Estimated by a model fitted to DFT

Formula	System	Functional	Fixed-charge binding energy (q = +8) [eV]
monoclinic HfO2	Te on O's site next to W on Hf's site	ML-estimated HSE06	-1.85